formula; theory; remark; n-type SBH [eV]
single-layer HfSe2 supported on Mo(100); ML-r2SCAN+rVV10 with HSE06 band edges; this method failed a lab check; 0.24
single-layer ZrNCl supported on TiC(100); ML-r2SCAN+rVV10 with HSE06 band edges; this method failed a lab check; 0.20
single-layer h-BN supported on Ti3C2Cl2; ML-r2SCAN+rVV10 with HSE06 band edges; this method failed a lab check; 3.57
single-layer HfS2 supported on As(0001); ML-r2SCAN+rVV10 with HSE06 band edges; this method failed a lab check; 0.24
monolayer HfS2 on Sc(10-10); ML-r2SCAN+rVV10 with HSE06 band edges; this method failed a lab check; 0.46
single-layer GaTe supported on MoSi2(110); ML-r2SCAN+rVV10 with HSE06 band edges; this method failed a lab check; 0.49
monolayer PtSe2 on Os(0001); ML-r2SCAN+rVV10 with HSE06 band edges; this method failed a lab check; 1.14
single-layer arsenene supported on Ir(111); ML-r2SCAN+rVV10 with HSE06 band edges; this method failed a lab check; 0.90